Estimated by a model fitted to DFT

surrogate HSE06 gives the As_N-Re_Ga complex in wurtzite GaN (remark: shallow levels aren't counted) a +2/+1 charge-state transition energy above the VBM of 1.6 eV.